Approximate values from a learned model for possibly hypothetical materials (not first-principles results):

Crystal, Symmetry, Functional, Result
Hf2Mn3Fe, "P4332, no. 212", "ML-r2SCAN, quasi-harmonic to first order", mean linear thermal expansion coefficient at 300 K from r2SCAN 9.9 ×10⁻⁶ K⁻¹
Hf3B4N, "R-3m, no. 166", "ML-r2SCAN, quasi-harmonic to first order", mean linear thermal expansion coefficient at 300 K from r2SCAN 5.5 ×10⁻⁶ K⁻¹
LiGa2PN4, "I-4, no. 82", "ML-r2SCAN, quasi-harmonic to first order", mean linear thermal expansion coefficient at 300 K from r2SCAN 4.6 ×10⁻⁶ K⁻¹
Y6Al7Cr6Si8N3, "C2, no. 5", ML-DFT-r2SCAN, average linear thermal expansivity at T = 300 K 10.1 ×10⁻⁶ K⁻¹
Sr9Zn2Ti2, "I-43m, no. 217", "ML-r2SCAN, quasi-harmonic to first order", mean linear thermal expansion coefficient at 300 K from r2SCAN 18.3 ×10⁻⁶ K⁻¹
Hf3O, P-31c, ML-DFT-r2SCAN, average linear thermal expansivity at T = 300 K 6.9 ×10⁻⁶ K⁻¹
La12Cu3Ni9Te2, "Cmce, no. 64", "ML-r2SCAN, quasi-harmonic to first order", mean linear thermal expansion coefficient at 300 K from r2SCAN 13.0 ×10⁻⁶ K⁻¹
C6H15ClN4O2, P1, "ML-r2SCAN, quasi-harmonic to first order", mean linear thermal expansion coefficient at 300 K from r2SCAN 22.6 ×10⁻⁶ K⁻¹
MgSe (magnesium selenide), "R3m, no. 160", ML-DFT-r2SCAN, average linear thermal expansivity at T = 300 K 5.7 ×10⁻⁶ K⁻¹
Ti2Ta3B6, "Amm2, no. 38", "ML-r2SCAN, quasi-harmonic to first order", mean linear thermal expansion coefficient at 300 K from r2SCAN 5.1 ×10⁻⁶ K⁻¹
CdZn3Se4, P-43m, ML-r2SCAN+rVV10, average linear thermal expansivity at T = 300 K 6.7 ×10⁻⁶ K⁻¹
Mg4BaS5, P3m1, "ML-r2SCAN, quasi-harmonic to first order", mean linear thermal expansion coefficient at 300 K from r2SCAN 8.1 ×10⁻⁶ K⁻¹
CoTaO4, "P2/c, no. 13", "ML-r2SCAN, quasi-harmonic to first order", mean linear thermal expansion coefficient at 300 K from r2SCAN 4.8 ×10⁻⁶ K⁻¹
C14H26N4O8S, "P1, no. 1", "ML-r2SCAN, quasi-harmonic to first order", mean linear thermal expansion coefficient at 300 K from r2SCAN 22.1 ×10⁻⁶ K⁻¹
Cs2C14Te3, "P1, no. 1", "ML-r2SCAN, quasi-harmonic to first order", mean linear thermal expansion coefficient at 300 K from r2SCAN 13.4 ×10⁻⁶ K⁻¹
PrYO3, R-3c, ML-DFT-r2SCAN, average linear thermal expansivity at T = 300 K 7.4 ×10⁻⁶ K⁻¹